Machine-learning estimates, not calculations

## BN (space group F-43m), nearest-neighbour configuration of a single N vacancy and one Re atom in place of a host B atom
surrogate HSE06 results
binding energy at E_F = the valence band's top: -1.23 eV

## 4H-SiC, one F atom in place of a host Si atom next to B substituting for Si
surrogate HSE06 results
remark: shallow levels aren't counted
ε(+2/+1) referenced to the valence band edge: 0.87 eV

## ZnSe, Ti on interstitial sites with charge +1, zinc-blende
surrogate r2SCAN results
migration enthalpy: 1.01 eV

## zircon-type ZrSiO4, nearest-neighbour pair of Re occupying one Zr site and substitutional Zn on the Zr site
ML-predicted HSE06 results
remark: shallow levels aren't counted
thermodynamic charge transition level (+3/+2) from the valence band: 0.03 eV

## wurtzite AlN (space group P63mc), As_N-P_N complex
ML-HSE06 results
binding energy (positive if they attract) (As_N(0) + P_N(0) → As_N–P_N(0)): 0 eV

## zinc-blende InP, nearest-neighbour configuration of an empty In lattice site and Ag at a site normally held by In
estimated HSE06 results
pair binding energy (Ag_In(-1) + v_In(0) → Ag_In–v_In(-1)): 0.87 eV

## Al2O3 (space group R-3c), Ni interstitial in the +1 charge state, corundum
surrogate r2SCAN results
diffusion barrier: 2.16 eV

## wurtzite ZnO, nearest-neighbor pair of Ta replacing a Zn atom and Hf substituting for Zn
ML-estimated HSE06 results
remark: shallow levels aren't counted
transition level above valence band (+5/+4): 1.24 eV

## InGaZnO4 (space group P2/m), Na_In-Se_O complex, an ordered alloy
ML-HSE06 results
association energy for Na_In(-1) + Se_O(0) → Na_In–Se_O(-1): 1.26 eV

## anatase TiO2 (space group I41/amd), Se on O's site next to interstitial Cl
surrogate HSE06 results
binding energy for Se_O(+6) + Cl_i(+1) → Se_O–Cl_i(+7): -0.25 eV

## beta-Ga2O3 (space group C2/m), carbon on the gallium site next to a Zr_Ga substitution
ML-predicted HSE06 results
remark: shallow levels aren't counted
transition level for +3/+2 relative to the VBM: 0.1 eV

## α-quartz GeO2 (space group P3121), B on Ge's site next to Y on Ge's site
surrogate HSE06 results
remark: shallow levels aren't counted
transition level above valence band (+2/+1): 0.25 eV